Estimates, from a fitted model

Columns: ML-estimated band-gap energy [electronvolts]; ML-estimated enthalpy of formation [eV/atom]; ML-estimated static dielectric constant; ML-estimated Debye temperature [K]; ML-estimated linear thermal expansion coefficient [10⁻⁶/K]
Ge1.92Si0.08SeS is 1.4 -0.31 19.1 234 13.2
Ca3Nb2O8 (calcium niobium oxide) is 4.6 -3.2 15.9 473 12.1
BiSBr0.94Cl0.06 is 1.9 -0.58 45.4 150 22.2
orthorhombic CdH2WO4 (Pnma) is 3.2 -1.5 10.9 298 10.5
KFe5PbO9 is 1.8 -1.7 16.8 389 10.0
cubic Zr0.01Ru0.99S2 (zirconium ruthenium sulfide) (Pa-3) is 1.4 -0.72 16.9 546 7.2
CaY2Se4 is 2.4 -2.2 14.2 242 11.3
Sr3Zr8Cu6Au2O28 is 2.1 -2.6 28.5 461 7.7